ML estimates for materials that may not exist (not first-principles results)

Calculations on the neutral V_{Cr} defect in Cr3S2O6 [P-1, no. 2] (Cr-rich limit) with ML-r2SCAN+U yield an energy of formation of 3.02 eV.
Calculations on Rb3TeSe2S2(100) surface [F-43m, no. 216] with ML-r²SCAN yield a specific surface energy of 0.14 J/m2.
With ML-r2SCAN+U, we obtain for CrMo2O6 [P42/mnm, no. 136] a bulk elastic modulus of 240 GPa.
With ML-r²SCAN, we obtain for Ba3Sc2O5Te [P4/mmm] an effective mass of holes of 0.79 m0.
With ML-r²SCAN, we obtain for BaSr2MoN4 [Pmn21, no. 31] an estimated energy band gap of 2.33 eV.
With ML-r2SCAN with HSE06's shift, we obtain for a-HfO2-Al2O3-Ta2O5 (21.6 mol% Al2O3 and 9.2 mol% Ta2O5, balance HfO2) (remark: a learned potential made the glass; this method failed a lab check) an estimated Tauc gap energy ET of 5.10 eV.
With ML-r²SCAN, we obtain for silver tetrafluoroborate [I-4, no. 82] an effective mass of holes of 16.3 m0.
With ML-r²SCAN, we obtain for ZrMnNi4 [F-43m, no. 216] a bulk resistivity at room temperature of 26.5 μΩ·cm.
With ML-r2SCAN with HSE06 band edges, we obtain for the 4H-SiC(0001)–Fe3Si interface (remark: this method failed a lab check) an n-type SBH of 1.17 eV.
With ML-HSE06, we obtain for Fr2BrCl [R-3m] an ion-clamped dielectric constant of 2.53.
Calculations on Be3ZnGe2N4O2 [P1] with ML-r2SCAN, without spin-orbit coupling, averaged at 300 K, over all directions yield an average hole effective mass of 1.27 m0.
With ML-r2SCAN+rVV10, we obtain for Fdd2 PdF4(010) grown on F-43m CdTe(100) (remark: this method failed a lab check) an ideal work of separation of 2.15 J/m2.
Calculations on Rb3Pb2CoF9 [P-3m1, no. 164] with ML-r2SCAN+U yield a formation enthalpy of -2.69 eV per atom.
With ML-r2SCAN+rVV10, we obtain for C2/m HgCdO2(11-1) on P6/mmm LaGa2(10-11) (remark: this method failed a lab check) an ideal work of separation of 2.13 J/m2.
With ML-r²SCAN, we obtain for ErNi2Ge2 [I4/mmm, no. 139] a bulk resistivity at room temperature of 21.6 μΩ·cm.
Calculations on Sr3MoN4 [P63mc] with ML-HSE06 yield an estimated energy band gap of 3.08 eV.
With ML-r²SCAN, we obtain for Ag3AlO3 [R-3c, no. 167] (remark: without LO-TO splitting) a highest optical phonon frequency at Γ of 701 cm⁻¹.
Calculations on the (111) surface of La2Ti3O9 [P2/m] with ML-r2SCAN+D4 yield a specific surface energy of 1.11 J/m2.
With ML-HSE06, we obtain for CsAsO3 [Immm, no. 71] an estimated energy band gap of 5.23 eV.
With ML-r²SCAN, we obtain for LiRhS2 [Fd-3m] a conduction-band effective mass of 0.51 m0.
Calculations on HfGe2 on c-BN(001) with ML-r²SCAN yield an interfacial energy of 2.48 J/m2.
Calculations on Ca7YB4C [R-3m, no. 166] with ML-r²SCAN yield a Drude plasma frequency of 2.58 eV.
Calculations on Na6ZnO4 [P42/nmc, no. 137] with ML-r²SCAN yield an isotopically pure average lattice thermal conductivity at 300 K (r2SCAN, BTE) of 3.08 W/(m·K).
With ML-r²SCAN, we obtain for Y10SiAsSe4S4 [Immm, no. 71] a shear modulus G of 50 GPa.